Estimates for ideal, clean interfaces

Formula  Functional  Remark  W_sep [J m-2]
Hf(0001) on Ta-ended Ta2B(001) (CuAl2 structure)  surrogate r2SCAN+rVV10  this method has passed no lab check, and failed one on pairs that react  4.14
Re(10-10) (P63/mmc)/TmIn3(110) (Pm-3m) interface  surrogate r2SCAN+rVV10  -  3.24
Ag(110) (Fm-3m)/CuInSe2(110) (I-42d) interface  surrogate r2SCAN+rVV10  this method failed a lab check: work of separation  1.09
NbSe2(0001) (P63/mmc)/In(101) (I4/mmm) interface  surrogate r2SCAN+rVV10  -  0.93
LaNi2(111) (Fd-3m)/HfW2(111) (Fd-3m) interface  surrogate r2SCAN+rVV10  -  4.49
Fd-3m CoCr2O4(110) on Fddd SrN6(011)  surrogate r2SCAN+rVV10  -  1.19
Nb(100) (Im-3m)/GaP(110) (F-43m) interface  surrogate r2SCAN+rVV10  this method failed a lab check: work of separation  3.48
P4/mbm V3B2(110) on I4/mmm In(101)  surrogate r2SCAN+rVV10  -  3.01
Zr(0001) (P63/mmc)/CuAlO2(11-20) (R-3m) interface  surrogate r2SCAN+rVV10  this method failed a lab check: work of separation  2.24
ZrSi(010) (Cmcm)/Nb5Te4(110) (I4/m) interface  surrogate r2SCAN+rVV10  -  1.27
PrH2(110) (Fm-3m)/Zr2InN(0001) (P63/mmc) interface  surrogate r2SCAN+rVV10  -  1.99
I4/mcm Zr2Ni(211) on Cmce P(010)  surrogate r2SCAN+rVV10  this method failed a lab check: work of separation  3.08
KF(100) (Fm-3m)/YCuS2(100) (Pnma) interface  surrogate r2SCAN+rVV10  -  0.49
MoO2(100) (P42/mnm)/IrF3(0001) (R-3c) interface  surrogate r2SCAN+rVV10  this method failed a lab check: work of separation  1.43
BN(110) (F-43m)/NdNbO4(010) (C2/c) interface  surrogate r2SCAN+rVV10  -  1.48
Ta2N(10-10) (P-31m)/ZrO2(100) (Pca21) interface  surrogate r2SCAN+rVV10  this method failed a lab check: work of separation  3.3
Pnma Ca3SiO(100) on P-43m Cu3VS4(110)  surrogate r2SCAN+rVV10  -  1.65
Rh(100) (Fm-3m)/NbSi2(0001) (P6222) interface  surrogate r2SCAN+rVV10  -  5.34
Zr5Al3C(10-10) (P63/mcm)/ZrGe2(021) (Cmcm) interface  surrogate r2SCAN+rVV10  -  2.86
ThOSe(001) (P4/nmm)/La2O2Se(01-11) (P-3m1) interface  surrogate r2SCAN+rVV10  -  0.6
YAg(110) (Pm-3m)/Ga2O3(01-12) (R-3c) interface  surrogate r2SCAN+rVV10  this method failed a lab check: work of separation  2.72
PtGe2(010) (Pnnm)/PdHg(110) (P4/mmm) interface  surrogate r2SCAN+rVV10  -  1.87
CdSe(110) (F-43m)/SrNb2O6(010) (P21/c) interface  surrogate r2SCAN+rVV10  -  0.53
Ti2C(100) (Fd-3m)/PdGe(101) (Pnma) interface  surrogate r2SCAN+rVV10  -  2.67